ML-r²SCAN predicts that AuGaIn2ScY2 (P4/mmm) has a modulus of rigidity of 35 GPa.

ML-r²SCAN predicts that the Zr2CaN3(101) surface (Pnma) has a workfunction of 1.8 eV.

ML-r²SCAN gives the Si2Sn(210) surface (Pnma) a workfunction of 4.5 eV.

ML-DD-RSH-CAM predicts that the V_{Ti} defect in BiIr2Ti2Si (Pm) (remark: further charges may be stable) has an E(0/1-) - E_VBM of 0.3 eV.

ML-r²SCAN gives Ca2B2O5 (P3121) (remark: without LO-TO splitting) a highest phonon wavenumber at q = 0 (without LO–TO splitting) of 1385 cm⁻¹.

ML-r²SCAN+rVV10 with HSE06 band edges gives the Nb3Te4(11-20)/germanium disulfide (001) contact (remark: this method failed a lab check) an electron Schottky barrier of 1.3 eV.

ML-HSE predicts that the Sn_{In} defect in InBeGeP3 (Cm) (remark: further charges may be stable) has an E(1+/0) - E_VBM of 1.3 eV.

ML-r²SCAN gives PtIr3Ca2As4 (P-4m2) an enthalpy of formation of -0.7 eV/atom.

ML-r²SCAN gives the erbium arsenide/gallium antimonide (110) metal-semiconductor junction an energy per unit interface area of 0.7 J/m^2.

ML-r²SCAN with hybrid band edges gives a-P0.9Be0.1O2.35 in contact with gallium nitride (remark: a learned potential made the glass; this method failed a lab check) a CBO (P0.9Be0.1O2.35 − GaN) of 4.9 eV.

ML-r²SCAN predicts that the (010) surface of Mn2Ni3Cl6O20 (P21/c) (from the bulk band edges) has an IP of 7.5 eV.

ML-r²SCAN gives La4Ti (Immm) an enthalpy of formation of 0.1 eV/atom.

ML-r²SCAN predicts that 91Al2O3–9Na2O glass (mol%) (remark: a learned potential made the glass) has a static dielectric constant of 8.

ML-HSE gives VWSe2 (C2/m) a predicted band gap of 0.0 eV.

ML-r²SCAN+rVV10 gives ZnZr6NaN8 (Cmcm) a plasma energy ħω_p of 3.2 eV.

ML-r²SCAN predicts that Ca4Ga2As (Cmmm) has a modulus of rigidity of 26 GPa.